Estimates, from a fitted model

ML-estimated elastic stiffness constant C11 [GPa]
Cd2Sn is 67
CuPd4 is 216
GeZr is 222
BaTa2Mn2O8 is 243
Cs2AgLuCl6 is 47.9
TeF6 is 15.1
Al0.8Co6.27Mn0.05W0.88 is 281
Ba(RbO)2 is 72
SeF6 is 8.9
NiMo3F20 is 33.0
Yb2Tl3P3H12Br18 is 22.9
LuAsS4 is 76
BaNdGeAsO7 is 155
Fm-3m Ni0.08Pd0.92 is 234
ordered ClCs0.5K0.5 is 37.9
BaNaF3 is 101
Fm-3m CrCoPd is 220
Nb0.18V0.82N1.06 is 515
Zr0.85Hf0.15C0.96 is 469
Sr2Mg8Sc3Zn3 is 69
Lu3AlB2Mo5Pb9 is 152
Sc0.34In0.66N is 240
Ru0.99Os0.01O2 is 337
Si0.1Ti0.9C is 475